Compound; Symmetry; Method; Electronic permittivity
BaLaSbO5; Pna2_1; ML-HSE; 3.68